Machine-learning estimates, not calculations

Pnma LaBO3(011) on I41/amd LuPO4(110) was studied in ML-r2SCAN+rVV10, where its work of separation equals 0.8 J/m². Within ML-r2SCAN+rVV10, cubic YZn(100) on bcc Na(100) is found to have a work of separation of 1.1 J/m². Within ML-r2SCAN+rVV10, 4H SiC(0001)B on Fm-3m ZrO2(111) is found to have a work of separation of 2.5 J/m². Within ML-r2SCAN+rVV10, hcp Er(0001) on cubic LuMg(110) is found to have a work of separation of 2.2 J/m². Within ML-r2SCAN+rVV10, Fm-3m HfC(100) on I4/mmm Ba2SnO4(001) (remark: this method failed a lab check: work of separation) is found to have a work of separation of 0.6 J/m². cubic Ge(111) on cubic Li3Sb(111) was studied in ML-r2SCAN+rVV10, where its work of separation equals 1.1 J/m². Within ML-r2SCAN+rVV10, hexagonal Nb2AlC(0001) on tetragonal TiSb2(101) is found to have a work of separation of 3.6 J/m². L10 MnPt(110) on tetragonal CdSiAs2(110) was studied in ML-r2SCAN+rVV10 (remark: this method failed a lab check: work of separation), where its work of separation equals 2.1 J/m². hexagonal LaZn5(11-21) on tetragonal Sr4As2O(001) was studied in ML-r2SCAN+rVV10 (remark: this method failed a lab check: work of separation), where its work of separation equals 1.4 J/m². Pm-3m HoTl(110) on Immm V3B4(001) was studied in ML-r2SCAN+rVV10, where its work of separation equals 3.3 J/m². Within ML-r2SCAN+rVV10, hexagonal YB2(11-20) on cubic Xe(100) (remark: this method failed a lab check: work of separation) is found to have a work of separation of 0.3 J/m². rhombohedral CsICl2(01-12) on hexagonal MoS2(0001) was studied in ML-r2SCAN+rVV10, where its work of separation equals 0.2 J/m². Within ML-r2SCAN+rVV10, hexagonal Tb(10-11) on tetragonal TiH2(101) is found to have a work of separation of 2.2 J/m². Within ML-r2SCAN+rVV10, hexagonal ScB2(11-20) on hexagonal NbB2(11-20) is found to have a work of separation of 3.5 J/m². Within ML-r2SCAN+rVV10, rock-salt ThP(100) on orthorhombic BaTiO3(010) (remark: this method failed a lab check: work of separation) is found to have a work of separation of 1.6 J/m². Within ML-r2SCAN+rVV10, cubic HfRu(110) on orthorhombic Ag3PS4(100) (remark: this method failed a lab check: work of separation) is found to have a work of separation of 2.2 J/m². chalcopyrite AgInTe2(001) on rock-salt LiF(100) was studied in ML-r2SCAN+rVV10, where its work of separation equals 0.1 J/m². α-Ta(110) on cubic SrHg(110) was studied in ML-r2SCAN+rVV10, where its work of separation equals 2.1 J/m². α2-Ti3Al(0001) on rhombohedral Bi2GeTe4(0001) was studied in ML-r2SCAN+rVV10 (remark: this method failed a lab check: work of separation), where its work of separation equals 1.6 J/m². tetragonal ZnP2(001) on tetragonal Cu2ZnSnSe4(100) was studied in ML-r2SCAN+rVV10, where its work of separation equals 0.8 J/m². Within ML-r2SCAN+rVV10, trigonal Ge2Sb2Te5(0001) on trigonal MgO2H2(0001) is found to have a work of separation of 0.2 J/m². Within ML-r2SCAN+rVV10, orthorhombic YFeO3(001) on cubic GaP(110) is found to have a work of separation of 1.7 J/m². CsCl-type YbIn(111) on cubic ZrRu(111) was studied in ML-r2SCAN+rVV10, where its work of separation equals 3.4 J/m². Within ML-r2SCAN+rVV10, C2/c ZrMo2O8(001) on Fm-3m SrF2(110) is found to have a work of separation of 0.8 J/m².